# A fitted model's guesses for known or invented materials

With ML-r2SCAN+rVV10, we obtain for a-(Nb2O5)0.55(TiO2)0.295(SiO2)0.155 (remark: a learned potential made the glass) a formation energy of -2.93 eV/atom.
With ML-r2SCAN+rVV10, we obtain for a-(In2O3)0.449(GeO2)0.304(TeO2)0.246 (remark: a learned potential made the glass) a formation energy of -1.72 eV/atom.
Calculations on the Ge_As defect in icosahedral boron arsenide (B6As) (in the growth environment that most promotes this defect) with ML-r2SCAN with HSE06 band edges (remark: further charges may be stable) yield a formation energy with Fermi level in mid gap of 0.18 eV.
Calculations on Pd in Ti at 400 K with ML-DFT (r2SCAN) yield a free energy of segregation to grain boundaries of -0.33 eV.
With ML-DFT (r2SCAN), we obtain for Pd9CuAl3Ta2Gd (#123) a formation energy of -0.63 eV/atom.
With ML-DFT (r2SCAN), we obtain for the neutral V_O defect in PtCuLa2O6 (#14) (at the O-rich extreme) a formation energy of 2.71 eV.
With an ML model of a dielectric-dependent hybrid + SOC, we obtain for the β-Al0.25Ga1.75O3/β-Ga2O3 interface on β-Al1.25In0.25Ga0.5O3(010) (remark: this method failed a lab check) a hole barrier from the first layer into the second of 0.03 eV.
With ML-DFT (r2SCAN), we obtain for AlTi2HfN (#123) a phonon-limited resistivity at 300 K of 58 μΩ cm.
With ML-DFT (r2SCAN), we obtain for CoRbS2 (#166) a mean electron effective mass of 0.65 m_e.
Calculations on CdMg9Rb17OF35 (#107) with ML-r2SCAN+rVV10 yield a bulk modulus of 55 GPa.
With ML-DFT (r2SCAN), we obtain for a (0001)-oriented surface of TiBe4PbO7 (#186) an ionization energy of 5.53 eV.
Calculations on MoTi12Zr3Ba16O48 (#8) with ML-DD-r2SCANH with spin-orbit coupling yield an estimated band gap of 2.01 eV.
With ML-r2SCAN+rVV10, we obtain for amorphous Zr54Al24Si17Hf5 oxide (remark: a learned potential made the glass) a Young's modulus of 127 GPa.
With ML-DFT (r2SCAN), we obtain for amorphous Hf54Al32La14 oxide (remark: a learned potential made the glass) a static dielectric constant of 17.0.
Calculations on the (11-20) surface of Ni2SnAs (P-6m2) with ML-DFT (PBEsol) yield a work function of 4.72 eV.
Calculations on amorphous B1O0.91N0.39 on In2AsP with ML-r2SCAN with hybrid band edges (remark: a learned potential made the glass; this method failed a lab check) yield an electron barrier of 4.87 eV.
Calculations on PaY3Cs3Se8 (#2) with ML-r2SCAN+rVV10 yield an estimated band gap of 0.71 eV.
Calculations on Ti3KC3 (#14) with ML-DFT (r2SCAN) yield an estimated band gap of 0.00 eV.
Calculations on the InP/AlAs interface on InP(001) with ML-HSE06 + SOC (remark: this method failed a lab check) yield an electron barrier from the first layer into the second of 0.33 eV.
Calculations on TiN(001) on SnO2(101) (rutile structure) with ML-r2SCAN+rVV10 (remark: this method failed a lab check) yield a work of separation of 2.23 J/m².
With ML-r2SCAN+rVV10 with HSE06 band edges, we obtain for Pb2O3 (100) (P2_1/c) on a Ca2Ge (001) (Pnma) substrate a valence offset (film less substrate) of -1.82 eV.
Calculations on a-(SiO2)0.713(Al2O3)0.149(MgO)0.138 with ML-DFT (r2SCAN) (remark: a learned potential made the glass) yield an estimated gap with tail states of 4.58 eV.
Calculations on Sr9Pa2BOs6Pd3 (#11) with ML-PBEsol + SOC yield a phonon-limited resistivity at 300 K of 88 μΩ cm.
With ML-r2SCAN+rVV10, we obtain for monolayer BiOCl on Ta2Se a unrelaxed work of separation of 0.26 J/m².
With ML-DFT (r2SCAN), we obtain for a (0 1 0)-oriented surface of Al15C8BiS8 (#5) (from the bulk band edges) an ionization energy of 5.02 eV.
With ML-DFT (r2SCAN), we obtain for W8Rh2Ta12CaC2 (#156) an estimated band gap of 0.00 eV.
With ML-r2SCAN+rVV10, we obtain for a-(SiO2)0.655(Nb2O5)0.105(TeO2)0.175(Ga2O3)0.064 (remark: a learned potential made the glass) a formation energy of -2.58 eV/atom.
Calculations on FrFe2Bi2S7 (I4/mmm) with ML-r2SCAN+rVV10 (remark: without LO-TO splitting) yield a highest zone-center phonon frequency of 360 cm-1.
With ML-r2SCAN+rVV10 with HSE06 band edges, we obtain for vanadium replacing bismuth in Bi2Te2Se (#166) (in the growth environment that most promotes this defect) (remark: further charges may be stable) a formation energy with Fermi level in mid gap of 0.85 eV.
Calculations on amorphous Ho0.8Mg0.2O1.4 on 4H-SiC with ML-r2SCAN with hybrid band edges (remark: a learned potential made the glass; this method failed a lab check; 4f levels left out) yield an electron barrier of -0.12 eV.
Calculations on Ir4Mn4RaK3O24 (#5) with ML-r2SCAN+U and HSE06 yield an electronic permittivity of 7.06.
Calculations on LaGe2BiO5 (#84) with ML-DFT (r2SCAN) yield a mean linear thermal expansion at 300 K of 8.6 ppm/K.